Learned estimates of DFT results for known or invented materials (not first-principles results):

Within ML-r2SCAN+D3, non-crystalline Ga–As–Te–S (6 at.% Ga, 27 at.% As, 19 at.% Te and 48 at.% S) (remark: a learned potential made the glass) is found to have an estimated bandgap without tail states of 1.40 eV.